ML-DFT-HSE06 predicts that Zn3BeSe4 (space group Pnma) has an electronic part of the relative permittivity (ε$_{el}$) of 5.92.
ML-DFT-HSE06 predicts that ZnSi$_2$S$_5$ (space group #63) has an electronic part of the relative permittivity (ε$_{el}$) of 4.53.
ML-DFT-HSE06 gives BaSr$_3$SbAsO (space group #7) an electronic part of the relative permittivity (ε$_{el}$) of 6.75.
ML-r²SCAN and r²SCAN+rVV10 predicts that CaLa$_2$Te$_4$ (calcium lanthanum telluride) (space group #122) has an electronic part of the relative permittivity (ε$_{el}$) of 9.7.
ML-DFT-HSE06 predicts that Hg$_3$O(NO$_3$)N (space group #156) has an electronic part of the relative permittivity (ε$_{el}$) of 4.14.
ML-DFT-r2SCAN gives Ca$_3$AlN$_3$ (calcium aluminum nitride) (space group #14) a high-frequency dielectric constant ε$_∞$ (r2SCAN) of 5.20.
ML-DFT-r2SCAN predicts that SrAgAsS$_3$ (space group #31) has an electronic part of the relative permittivity (ε$_{el}$) of 6.24.
ML-HSE06, on the structure from r²SCAN+U gives AsTaO$_4$ (space group #65) an electronic part of the relative permittivity (ε$_{el}$) of 5.12.
ML-DFT-r2SCAN predicts that MgGa$_2$Sn$_7$Ge$_6$N$_{20}$ (space group #62) has a high-frequency dielectric constant ε$_∞$ (r2SCAN) of 5.94.
ML-DFT-r2SCAN gives SrScFeTiO6 (space group P21/c) a high-frequency dielectric constant ε$_∞$ (r2SCAN) of 5.07.
ML-DFT-r2SCAN gives Mg2Be5Cd3Se10 (space group I-42d) an electronic part of the relative permittivity (ε$_{el}$) of 5.60.
ML-DFT-HSE06 gives SrZnNiO$_3$ (strontium zinc nickel oxide) (space group #59) an electronic part of the relative permittivity (ε$_{el}$) of 4.04.
ML-DFT-HSE06 gives SrAu$_2$O$_2$ (strontium gold oxide) (space group #141) an electronic part of the relative permittivity (ε$_{el}$) of 5.64.
ML-DFT-r2SCAN gives Cs2ZnSiSe4 (space group P23) a high-frequency dielectric constant ε$_∞$ (r2SCAN) of 4.20.
ML-DFT-r2SCAN predicts that W$_3$Se$_3$S$_2$O (space group #15) has a high-frequency dielectric constant ε$_∞$ (r2SCAN) of 10.3.
ML-DFT-HSE06 gives LiCoMo$_2$O$_8$ (lithium cobalt molybdenum oxide) (space group #2) an electronic part of the relative permittivity (ε$_{el}$) of 4.06.
ML-r²SCAN+U and HSE06 gives Rb$_2$Rh$_3$O$_8$ (rubidium rhodium oxide) (space group #1) an electronic part of the relative permittivity (ε$_{el}$) of 8.2.
ML-DFT-r2SCAN gives ZrSr(YO$_3$)$_2$ (space group #148) a high-frequency dielectric constant ε$_∞$ (r2SCAN) of 3.72.
ML-DFT-HSE06 predicts that Ba4CaS5 (space group I4/mmm) has an electronic part of the relative permittivity (ε$_{el}$) of 4.33.
ML-DFT-r2SCAN gives IrAsSe (space group P213) a high-frequency dielectric constant ε$_∞$ (r2SCAN) of 15.1.
ML-DFT-HSE06 gives K$_3$BiCd$_2$O$_6$ (potassium bismuth cadmium oxide) (space group #12) an electronic part of the relative permittivity (ε$_{el}$) of 3.70.
ML-r²SCAN+rVV10 and HSE06 gives CuCa(OH)3Cl (space group P21/m) an electronic part of the relative permittivity (ε$_{el}$) of 2.96.
ML-DFT-r2SCAN predicts that Rb$_6$ZrTe$_2$CO$_5$ (space group #11) has a high-frequency dielectric constant ε$_∞$ (r2SCAN) of 3.15.
ML-r²SCANh gives Rb$_3$AgMo$_2$O$_8$ (rubidium silver molybdenum oxide) (space group #164) an electronic part of the relative permittivity (ε$_{el}$) of 2.93.
ML-r²SCAN and HSE06 predicts that Ca$_2$PtF$_8$ (calcium platinum fluoride) (space group #12) has an electronic part of the relative permittivity (ε$_{el}$) of 2.32.
ML-DFT-r2SCAN gives NaErSiO4 (space group I23) an electronic part of the relative permittivity (ε$_{el}$) of 2.97.
ML-DFT-r2SCAN gives ThGa$_6$FeSnTe$_9$ (space group #216) an electronic part of the relative permittivity (ε$_{el}$) of 14.8.
ML-DFT-HSE06 gives MoSiP2S (space group P3m1) an electronic part of the relative permittivity (ε$_{el}$) of 10.8.
ML-r²SCAN and r²SCAN+rVV10 gives Cs2SeF6 (space group Fm-3m) an electronic part of the relative permittivity (ε$_{el}$) of 2.32.
ML-DFT-HSE06 gives BaMnMo2O9 (space group P2) an electronic part of the relative permittivity (ε$_{el}$) of 4.40.
ML-DFT-HSE06 predicts that Li$_3$NbTe$_4$ (lithium niobium telluride) (space group #215) has an electronic part of the relative permittivity (ε$_{el}$) of 4.30.
ML-DFT-HSE06 predicts that zinc phosphorus triselenide (space group #148) has an electronic part of the relative permittivity (ε$_{el}$) of 7.30.